MgWIr2 (space group Fm-3m, no. 225)
functional: ML-DFT (r2SCAN)
G: 74 GPa

Yb5ScInCu2Sn3 (space group Pmc21)
functional: ML-DFT (r2SCAN)
G: 34 GPa